Estimates for ideal, clean interfaces

orthorhombic Fe3Al2Si4(010) deposited on rhombohedral GeTe(11-20) by estimated r²SCAN+rVV10 (remark: this method failed a lab check: work of separation) → work of separation 1.73 J/m²
tetragonal V3B2(100) deposited on B1 ErAs(100) by estimated r²SCAN+rVV10 → work of separation 2.79 J/m²
cubic LuS(100) deposited on cubic Ir3Ge7(100) by estimated r²SCAN+rVV10 → work of separation 2.02 J/m²
MAX-phase Zr2InN(0001) deposited on cubic Li2Se(111) by estimated r²SCAN+rVV10 (remark: this method failed a lab check: work of separation) → work of separation 0.8 J/m²
Fe(110)–B-terminated MgB2(10−14) (aluminium diboride structure) interface by estimated r²SCAN+rVV10 (remark: this method has passed no lab check, and failed one on pairs that react) → work of separation 3.24 J/m²
Pm-3m CoAl(110) on P6/mmm LaGa2(10-11) by estimated r²SCAN+rVV10 → work of separation 2.58 J/m²
MAX-phase Ti2GaN(0001) deposited on B2 TbZn(111) by estimated r²SCAN+rVV10 → work of separation 3.33 J/m²
Pm-3n V3Ge(111) on C2/m Sr2Ru3O10(100) by estimated r²SCAN+rVV10 → work of separation 3.91 J/m²
cubic GaSb(100) deposited on tetragonal MnO2(100) by estimated r²SCAN+rVV10 → work of separation 1.26 J/m²
body-centered cubic Ta(100) deposited on cubic ScS(100) by estimated r²SCAN+rVV10 → work of separation 2.09 J/m²
orthorhombic LiC(011) deposited on trigonal Sm2O2Se(01-11) by estimated r²SCAN+rVV10 → work of separation 0.6 J/m²
rhombohedral Bi(0001) deposited on orthorhombic PtGe2(010) by estimated r²SCAN+rVV10 → work of separation 0.73 J/m²